Within ML-r²SCAN, a Sc3Au2Zn(11-20) slab in #164 is found to have a WF of 3.77 eV.